Machine-learning estimates:

- Ca4PSe2Cl in P2_1, No. 4: ML-r2SCAN hole mass 1.23 m_e